Q: What does ML-DFT-PBEsol give for the Y2Pd3Si2(30-1) surface [C2/m]?
A: The surface energy is 1.5 J m-2.

Q: What does ML-r2SCAN with hybrid band edges give for amorphous Sc0.6Si0.4O1.03N0.44 on Si (remark: a learned potential made the glass; this method failed a lab check)?
A: The conduction-edge offset (Sc0.6Si0.4O1.03N0.44 relative to Si) is 1.6 eV.

Q: What does ML-DFT-r2SCAN give for amorphous Fe88As12 (remark: a learned potential made the glass)?
A: The formation energy per atom is 0.0 eV per atom.

Task: estimate the ML-DFT-r2SCAN result for Ba2MgSc2TiO8 [P2_1/c].
Answer: bulk modulus 137 GPa

Q: What does an ML model of the study of a defect (r2SCAN, against HSE06's band edges) give for a bromine dopant on an oxygen site (Br(O)) in Tl4PbU3O12 [Im-3m] (remark: further charges may be stable)?
A: The E_f(defect) at E_F = (E_V + E_C)/2 for the most favorable chemical potentials is 1.9 eV.

Task: estimate the ML-DFT-r2SCAN result for BaAlO(BO3) [P21/c].
Answer: modulus of elasticity in shear 27 GPa

Task: estimate the ML-DFT-r2SCAN result for amorphous Si72Al21Sr7 oxide (remark: a learned potential made the glass).
Answer: formation energy per atom -3.0 eV per atom

Task: estimate the ML-DFT-r2SCAN result for PtNb5C6 [C2/m].
Answer: bulk modulus 305 GPa

Task: estimate the ML-r2SCAN with HSE06 band edges result for HfGa2 on InP(001) (remark: this method failed a lab check).
Answer: n-type Schottky barrier 0.3 eV

Task: estimate the ML-DFT-r2SCAN result for glassy 75.8HfO2·13.7Al2O3·10.6Ta2O5 (remark: a learned potential made the glass).
Answer: ε_s 17

Task: estimate the ML-r2SCAN+U result for Ni3Se4O10F2 [C2/m].
Answer: formation energy per atom -1.2 eV per atom

Task: estimate the ML-r2SCAN+rVV10, without spin-orbit coupling, over all directions result for MgGe2Te3I9 [I4cm].
Answer: CBM effective mass 1.7 m0